ML-r²SCAN gives intermetallic TaPt2Zn (#123) a bulk over shear modulus of 2.23.

ML-r²SCAN gives Ba2Tc2Cu (Immm) a bulk over shear modulus of 2.60.

ML-r2SCAN+U gives Nb3Zr4(PO4)6 (#2) a bulk over shear modulus of 1.94.

ML-r²SCAN predicts that Sc3Al4Ag9Ir4Pt12 (#25) has a bulk over shear modulus of 2.84.

ML-r2SCAN+rVV10 predicts that TiC10O2H8F3 (#23) has a bulk over shear modulus of 2.24.

ML-r²SCAN predicts that intermetallic Y3Ga3Al (#8) has a bulk over shear modulus of 1.40.

ML-r²SCAN gives Li2Ru6B (Fm-3m) a bulk over shear modulus of 2.55.

ML-r²SCAN gives thorium cobalt zinc nitride (Th2CoZnN) (#123) a bulk over shear modulus of 2.27.

ML-r2SCAN+rVV10 gives Ba6YSiTeSe5 (#146) a bulk over shear modulus of 1.82.

ML-r²SCAN predicts that AcYGaGe (Amm2) has a bulk over shear modulus of 1.48.

ML-r²SCAN gives titanium zirconium germanide (TiZrGe) (#100) a bulk over shear modulus of 1.79.

ML-r2SCAN+rVV10 predicts that Pd2PoSe6 (#162) has a bulk over shear modulus of 2.27.